Rough figures, taken from calculations and perturbed at random

{"formula": "wurtzite AlN", "case": "substitutional Ga on the Al site next to the Zr-on-Al substitution", "xc": "approximate HSE06", "neutral-state association energy [eV]": -0.75}
{"formula": "cassiterite (SnO2)", "case": "In on Sn's site next to Nb on Sn's site", "xc": "approximate HSE06", "binding energy (positive if they attract) (Fermi level at mid-gap) [eV]": 0.75}
{"formula": "bixbyite In2O3", "case": "C replacing an O atom next to a H interstitial", "xc": "approximate HSE06", "fixed-charge binding energy (q = +1) [eV]": 0.68}
{"formula": "β-Ga2O3", "case": "F atom occupying an O site next to F on the O site", "xc": "approximate HSE06", "fixed-charge binding energy (q = +2) [eV]": -0.36}
{"formula": "silicon", "case": "N atom occupying a Si site paired with a C atom at an interstitial site", "xc": "approximate HSE06", "binding energy of the -1 complex [eV]": 3.48}
{"formula": "4H-SiC", "sg": "P63mc", "case": "germanium on the silicon site paired with phosphorus replacing a silicon atom", "xc": "approximate HSE06", "binding energy evaluated at mid-gap [eV]": 0.36}
{"formula": "alpha-quartz SiO2", "case": "S on O's site next to interstitial F", "xc": "approximate HSE06", "remark": "F_i can rearrange into a lower defect", "E_B (neutral) [eV]": 1.89}
{"formula": "m-ZrO2", "case": "La on the Zr site beside an Al atom occupying a Zr site", "xc": "approximate HSE06", "remark": "the host may rearrange around Al_Zr–La_Zr(0)", "binding energy (positive if they attract) (Al_Zr(0) + La_Zr(0) → Al_Zr–La_Zr(0)) [eV]": 2}
{"formula": "2H-MoS2", "case": "oxygen substituting for sulfur paired with a H_i interstitial", "xc": "approximate HSE06", "binding energy (positive if they attract) (Fermi level at the valence band's top) [eV]": 0.8}
{"formula": "Si2N2O", "sg": "Cmc21", "case": "complex of substitutional F on the O sublattice and P at a Si site", "xc": "approximate HSE06", "binding energy at E_F = the valence band's top [eV]": -1.18}
{"formula": "α-Al2O3", "case": "C on O's site next to Si on Al's site", "xc": "approximate HSE06", "remark": "the host may rearrange around C_O–Si_Al(+7); C_O–Si_Al(+7) may not be converged; C_O(+6) may not be converged", "binding energy (attraction positive) for C_O(+6) + Si_Al(+1) → C_O–Si_Al(+7) [eV]": -2.02}
{"formula": "zinc-blende GaAs", "case": "nearest-neighbor pair of Be on the Ga site and B at a Ga site", "xc": "approximate HSE06", "binding energy at E_F = the valence band's top [eV]": 0.43}
{"formula": "baddeleyite-type HfO2", "case": "Mg_Hf-Li_i complex", "xc": "approximate HSE06", "remark": "the host may rearrange around Mg_Hf–Li_i(+1); the host may rearrange around Mg_Hf(+2)", "Fermi-level-dependent binding energy at the host's own trapped hole's level [eV]": 0.1}
{"formula": "wurtzite BeO", "sg": "P63mc", "case": "nearest-neighbour configuration of a vacancy on the O sublattice and a vacant O site", "xc": "approximate HSE06", "binding energy of the pair in charge state -1 [eV]": 0.71}
{"formula": "wurtzite GaN", "case": "C on the Ga sublattice paired with one N atom in an interstitial position at nearest-neighbour distance", "xc": "approximate HSE06", "binding energy (positive if they attract) (between neutral defects) [eV]": 4.43}
{"formula": "rhombohedral LaAlO3", "sg": "R-3c", "case": "substitutional F on the O sublattice beside a F atom occupying an O site", "xc": "approximate HSE06", "neutral-state association energy [eV]": -0.06}